{"compound": "Li2La2Te3Se", "space_group": "Cc", "method": "ML-r²SCAN+rVV10 shifted to the HSE06 gap", "refractive index for 589 nm light polarised parallel to the c-axis": 3.06}
{"compound": "As11Ge4Na6Rb9Sr", "space_group": "#160", "method": "ML-r²SCAN+rVV10 shifted to the HSE06 gap", "refractive index for 589 nm light polarised parallel to the c-axis": 3.19}
{"compound": "BaCCa5O12Ti2", "space_group": "#156", "method": "ML-r²SCAN shifted to the HSE06 gap", "refractive index for 589 nm light polarised parallel to the c-axis": 1.91}
{"compound": "Al2CaO6Pb", "space_group": "#148", "method": "ML-r²SCAN shifted to the HSE06 gap", "refractive index for 589 nm light polarised parallel to the c-axis": 1.85}